Rough figures, taken from calculations and perturbed at random.

The grain boundary segregation free energy for Pd in Ru at 500 K, according to approximate r²SCAN, is -0.5 eV.
Modelling Pt diffusing interstitially in tetragonal SnO (neutral charge state) with approximate HSE, one finds that the (0 0 1) in-plane migration barrier is 1.0 eV.
The approximate r2SCAN+rVV10 with HSE06 band edges functional places the hole Schottky barrier for a HfTe₂ (0001) (P3̄m1)/AlAs (110) (F4̄3m) stack (remark: this method failed a lab check: a barrier's change between two metals on one substrate) at 0.9 eV.
In the case of the C-decorated (101̄5) grain boundary of Ru (interstitial site no. 1), the per-defect segregation energy from approximate r²SCAN is -1.84 eV.
The approximate PBE0 functional places the pairing energy (La_Zr⁻ + N_O⁻ → (La_Zr–N_O)²⁻, > 0 is attractive) for La incorporated on the Zr sublattice next to N incorporated on the O sublattice in HfZrO₄ (Pc, ordered alloy) at -0.27 eV.
In the approximate HSE description of Ga incorporated on the Hf sublattice next to Y incorporated on the Zr sublattice in HfZrO₄ (Pc, ordered alloy) (remark: the host may rearrange around Ga_Hf–Y_Zr(+2); the host may rearrange around Ga_Hf–Y_Zr(+1)), the charge-state transition level (2+/+) under the CBM is 5.1 eV.
For the pairing energy (EF at midgap, > 0 is attractive) of La on Zr's site next to Si on Zr's site in monoclinic ZrO2 (P21/c), approximate HSE yields 0.2 eV.
Entry for the junction between Al₀.₁₈₇₅In₀.₈₁₂₅P and Ga₀.₀₆₂₅In₀.₉₃₇₅P on In₀.₈₁₂₅Al₀.₁₈₇₅P(001): approximate HSE06 with spin–orbit coupling conduction band offset of In₀.₉₃₇₅Ga₀.₀₆₂₅P with respect to In₀.₈₁₂₅Al₀.₁₈₇₅P = -0.46 eV.
Property: migration barrier ΔEm in all three dimensions (upper limit); system: Sn diffusing interstitially in hexagonal La₂O₃ (4+ charge state); approximate r²SCAN value: 3.0 eV.
For the metastable charge-state transition level (-/2-) referenced to the VBM for F on O's site next to La on Hf's site in HfO2 (Pca21), the approximate r²SCAN value is 4.40 eV.
In the case of the In₀.₂₅Ga₀.₇₅As/GaAs(001) heterostructure with an interfacial As atom replaced by Bi (0.78×10¹⁴/cm²), the impurity segregation energy (interface minus bulk GaAs) from approximate r²SCAN is -0.03 eV.
In this work, the per-defect segregation energy for variant 2 of the Ru (101̄3) GB with S replacing the host atoms at the large-volume site and the small-volume site at the approximate r²SCAN level is -1.8 eV.
In the case of Ni with N in solid solution (650 K), the grain boundary segregation free energy from approximate r²SCAN is about -0.80 eV.
Within approximate HSE, the pairing energy (neutral defects, > 0 is attractive) for C incorporated on the N sublattice next to C incorporated on the N sublattice in AlN comes to about 0.94 eV.
Here the energy of transfer from bulk Si₀.₇₅Ge₀.₂₅ to bulk silicon for O as an interstitial at the interface of Si on Si0.75Ge0.25(001) (1.66×10¹⁴ per cm²) (remark: the alloy is an ordered stand-in; a nearly equal site gives another shift) is given by approximate r²SCAN as about 0.09 eV.
In approximate HSE, the metastable charge-state transition level (0/-) referenced to the VBM associated with S incorporated on the O sublattice next to Cu in an interstitial position in monoclinic HfO₂ (P2₁/c) (remark: a level of S_O–Cu_i may be missing) is 4.4 eV.
